Surrogate-model predictions

Au atom at an interstitial site, q = -1 in ZrO2 (tetragonal) was studied in ML-r2SCAN, where its rate-limiting migration barrier equals 1.32 eV.
S_Ti–V_Ti pair in hcp Ti was studied in estimated r2SCAN, where its kinetic barrier to long-range diffusion equals 1.02 eV.
Mobile interstitial Hf in charge state +2 in SiC (4H) was studied in ML-r2SCAN, where its activation energy for migration equals 2.28 eV.
Within ML-predicted r2SCAN, C atom at an interstitial site [+2] in HfO2 (monoclinic) is found to have a migration barrier of 1.46 eV.
Within ML-estimated HSE06, diffusing I interstitials in the -1 charge state in GaAs (zinc-blende) is found to have a migration barrier of 0.95 eV.
Within estimated HSE06, Na migration by the interstitial mechanism in MgO (space group Fm-3m) (rock-salt, charge +1) is found to have a long-range migration barrier of 1.04 eV.
Within ML-r2SCAN, K on Si moving with a neighbouring V_Si in CoSi2 (fluorite-type) is found to have an activation energy for migration of 2.25 eV.
Mobile interstitial Ti in the 0 charge state in Si2N2O (orthorhombic) was studied in ML-predicted r2SCAN, where its migration barrier equals 0.8 eV.
Within estimated r2SCAN, Cr_int(0) in GaN (wurtzite) is found to have a hopping barrier for long-range diffusion of 1.72 eV.
Within ML-r2SCAN, Ca interstitial carrying total charge +2 in rutile GeO2 is found to have a migration barrier of 0.43 eV.
Br hopping via vacancies in TiSi2 (space group Fddd) (C54, on Ti's site, paired with a vacancy of Ti) was studied in estimated r2SCAN, where its hopping barrier for long-range diffusion equals 3.84 eV.
The Sc_Cu–V_Cu complex in Cu (space group Fm-3m) (fcc) was studied in estimated r2SCAN, where its migration energy equals 0.86 eV.